Machine-learning estimates, not calculations

ML-HSE06 predicts that Cl on Si's site next to a vacancy of Si in 4H-SiC (P63mc) has a binding energy (positive if they attract) (Cl_Si(+1) + v_Si(-1) → Cl_Si–v_Si(0)) of 2.43 eV.

ML-estimated HSE06 predicts that a pair made of a substitutional Mo impurity at the Ge site and a substitutional N impurity at the O site in alpha-quartz GeO2 has a binding energy (positive if they attract) (Fermi level at mid-gap) of 2.19 eV.

ML-estimated HSE06 gives a pair made of a substitutional Al impurity at the Si site and an interstitial Na atom in β-Si3N4 a binding energy (positive if they attract) (Al_Si(0) + Na_i(+1) → Al_Si–Na_i(+1)) of 0.17 eV.

ML-HSE06 gives Lu on Zn's site next to interstitial Mn in ZnTe (F-43m) a binding energy (positive if they attract) (Lu_Zn(+1) + Mn_i(+1) → Lu_Zn–Mn_i(+2)) of -0.06 eV.

ML-predicted HSE06 gives Nb on Hf's site next to Re on Hf's site in monoclinic HfO2 (P21/c) a binding energy (positive if they attract) (Nb_Hf(-1) + Re_Hf(-2) → Nb_Hf–Re_Hf(-3)) of -0.16 eV.

ML-HSE06 gives a pair made of a substitutional C impurity at the Al site and a substitutional Ga impurity at the Al site in zinc-blende AlAs (#216) a binding energy (positive if they attract) (between neutral defects) of 0.09 eV.

ML-HSE06 predicts that a pair made of a substitutional Ga impurity at the Zr site and an interstitial Cr atom in monoclinic ZrO2 has a binding energy (positive if they attract) (Fermi level at the host's own trapped hole's level) of 0.61 eV.

ML-estimated HSE06 gives Ga on Ge's site next to Zn on Ge's site in diamond-cubic Ge (Fd-3m) a binding energy (positive if they attract) (Ga_Ge(-1) + Zn_Ge(-2) + 2 h⁺ → Ga_Ge–Zn_Ge(-1)) of -0.11 eV.